A fitted model's guesses for materials that may not exist (not simulated directly)

P-6m2 TaN(11-20) on Pm-3n Mo3Ga(100), fit 3
functional: ML-r2SCAN+rVV10
remark: this method failed a lab check
interfacial work of separation: 4.33 J/m2

Mg2AgZn3 in Cmcm, neutral Zn vacancy, Zn-rich
functional: ML-r²SCAN
energy of formation: 0.70 eV

Ca2ZnSn (210) in Fm-3m, No. 225
functional: ML-r2SCAN+rVV10
vacuum work function: 3.21 eV

Ge/Al0.125Ga0.875As0.8125P0.1875 on GaAs(110)
functional: ML-HSE06+SOC
remark: this method failed a lab check
CBO (Al0.125Ga0.875As0.8125P0.1875 − Ge): 0.14 eV

Ba3SrMg8Te12 in P2_1, No. 4
functional: ML-r²SCAN
m_h*: 1.18 m₀

amorphous Si-B-O-N (cation ratio Si:B = 68:32, N/(N+O) = 0.24)
functional: ML-r2SCAN+rVV10
remark: a learned potential made the glass
formation energy per atom: -2.32 eV per atom

SrCu2O2(100) covered by V3Si(110)
functional: ML-r2SCAN+rVV10 with HSE06 band edges
remark: this method failed a lab check
E_c − E_F at the interface: 1.01 eV

TlGdBeF6 in P2_1/m, No. 11, Tl vacancy (V_Tl), in the growth limit that most favours this defect
functional: ML-r2SCAN with HSE06 band edges
remark: further charges may be stable
defect formation energy with E_F halfway between the VBM and CBM: -0.63 eV

1L-GeSe on a ZrSiSe electrode
functional: ML-r2SCAN+rVV10
unrelaxed W_sep: 0.35 J/m2

Bi4In2O9 in P-3c1, No. 165, In vacancy (V_In), in the growth limit that most favours this defect
functional: ML-r2SCAN+rVV10 with HSE06 band edges
remark: further charges may be stable
defect formation energy with E_F halfway between the VBM and CBM: 0.16 eV

hafnium in P6_3/mmc, No. 194, Bi at infinite dilution
functional: ML-r²SCAN
enthalpy of solution from the pure element: -0.21 eV

Os(0001) on MgO(001) (rock salt structure)
functional: ML-r2SCAN+rVV10 with HSE06 band edges
E_c − E_F at the interface: 4.27 eV

ScCu2Ga on Si(111), with segregated Ga
functional: ML-r²SCAN
interface energy: 0.15 J/m2

Zr2Ga5 in C2/c, (20-1) surface
functional: ML-RPBE
RPBE-calculated oxygen adsorption energy ΔE_O*: -1.01 eV

CaMg8In4 (301) in I4/mmm, No. 139
functional: ML-r²SCAN
surface formation energy: 0.67 J/m2

InAs/In0.5Al0.5As0.25P0.75, (001) orientation, at the in-plane lattice constant of InP
functional: ML-HSE06+SOC
remark: this method failed a lab check
VBO (InAs − In0.5Al0.5As0.25P0.75): 0.60 eV